Estimates for ideal, clean interfaces

Formula & Functional & Remark & Ideal work of separation (W$_{sep}$) [J/m²] \\
\hline
rhombohedral Sb$_{2}$Te$_{2}$Se (0001) deposited on orthorhombic MgB$_{4}$ (100) & estimated r²SCAN+rVV10 & - & 0.5 \\
fcc Ac (111) deposited on cubic Ir (100) & estimated r²SCAN+rVV10 & - & 4.4 \\
hexagonal BeO (10$\bar{1}$0) deposited on orthorhombic BaCO$_{3}$ (100) & estimated r²SCAN+rVV10 & - & 1 \\
Pm-3m NbRh3(100) on Pm-3m ScRh3(111) & estimated r²SCAN+rVV10 & - & 4.8 \\
trigonal SiO$_{2}$ (10$\bar{1}$0) deposited on tetragonal SrCu$_{2}$O$_{2}$ (100) & estimated r²SCAN+rVV10 & - & 2.3 \\
tetragonal MnIr (101) deposited on thortveitite-type Lu$_{2}$Si$_{2}$O$_{7}$ (110) & estimated r²SCAN+rVV10 & this method failed a lab check: work of separation & 1.2 \\
pyrite-type PdAs$_{2}$ (100) deposited on B2 ErMg (100) & estimated r²SCAN+rVV10 & - & 3.1 \\
hexagonal PdTe (0001) deposited on tetragonal Nb$_{5}$Se$_{4}$ (100) & estimated r²SCAN+rVV10 & - & 1.2 \\
cubic Ag$_{2}$O (100) deposited on trirutile MgSb$_{2}$O$_{6}$ (100) & estimated r²SCAN+rVV10 & - & 1.6 \\
L21 Co$_{2}$MnGe (100) deposited on cubic TmMg (110) & estimated r²SCAN+rVV10 & - & 3.8 \\
cubic MgAg (110) deposited on monoclinic Pb$_{2}$O$_{3}$ (100) & estimated r²SCAN+rVV10 & this method failed a lab check: work of separation & 2.1 \\
trigonal TiS$_{2}$ (0001) deposited on tetragonal ScPO$_{4}$ (100) & estimated r²SCAN+rVV10 & - & 0.3 \\